{"formula": "diiridium phosphide (110) on top of YNiBi (110), fit 2", "xc": "ML-r²SCAN+rVV10", "remark": "this method failed a lab check", "work of separation [J/m²]": 2.90}